Machine-learning estimates, not calculations

With surrogate r2SCAN+rVV10, we obtain for P4<sub>2</sub>/mbc SeO<sub>2</sub> (100) deposited on I-42d AgGaS<sub>2</sub> (110) an ideal work of separation (W<sub>sep</sub>) of 0.42 J/m^2.